Estimated by a model fitted to DFT

| compound | method | remark | ideal work of separation [J/m²] |
|---|---|---|---|
| cubic C(110)/NaO(10-10) | estimated r2SCAN+rVV10 | - | 1.41 |
| P42/mnm MoO2(100) on P63/mmc TiSe(10-10) | estimated r2SCAN+rVV10 | - | 1.44 |
| NaF(001)–Nb(110) interface | estimated r2SCAN+rVV10 | this method failed a lab check: a work of adhesion's change between two substrates | 0.45 |
| AgI(110)/Sr2B2O5(001) | estimated r2SCAN+rVV10 | - | 0.27 |